# ML estimates (not simulated directly)

ML-r²SCAN run on ZrPt3 on AlGaN2(0001) finished: areal energy density of the interface = 1.46 J/m²
ML-r²SCAN run on AlGaN2(000-1)/SnP3 interface finished: areal energy density of the interface = 1.49 J/m²